Surrogate-model predictions

- SiC (F-43m), Fe migration by the vacancy mechanism, 3C, on C's site, paired with a vacancy of C, charge +1: ML-predicted r2SCAN long-range migration barrier 5.63 eV
- ZrO2 (P42/nmc), Bi migration by the interstitial mechanism, tetragonal, charge +5: ML-r2SCAN energy barrier for diffusion (excluding formation) 2.67 eV
- Ga2O3 (C2/m), interstitial Cr diffusion, β-phase, charge 0: surrogate r2SCAN migration barrier 0.35 eV